Crystal & Symmetry & Functional & Remark & Result \\
\hline
Ag$_{2}$InO$_{2}$(AsO$_{4}$) & P$\bar{1}$, no. 2 & ML-r2SCAN & without LO-TO splitting & highest optical phonon frequency at Γ 824 cm⁻¹ \\
arsenene monolayer/Ir (111) & - & ML-r2SCAN+rVV10 & - & unrelaxed separation energy per unit area 2.0 J m⁻² \\